A fitted model's guesses for real and hypothetical materials.

Ca2MnO6Ti (#87) by ML-hybrid DFT (HSE06) => reflectivity below the band gap 0.17
KSe3Sn2Tl (#1) by ML-r2SCAN and r2SCAN+rVV10 => reflectivity below the band gap 0.26
Ca2CeN4Sn (#10) by ML-hybrid DFT (HSE06) => reflectivity below the band gap 0.20
AlBiO5Sr2 (#4) by ML-r2SCAN and HSE06 => reflectivity below the band gap 0.10
GeO5Sc2 (#15) by ML-DFT (r2SCAN) => reflectivity below the band gap 0.10
Au2CaO8Sr4 (#139) by ML-DFT (r2SCAN) => reflectivity below the band gap 0.12
Cl2Hg3S2 (#199) by ML-r2SCAN and r2SCAN+rVV10 => reflectivity below the band gap 0.15
Ba2WO5 (I4mm) by ML-DFT (r2SCAN) => reflectivity below the band gap 0.09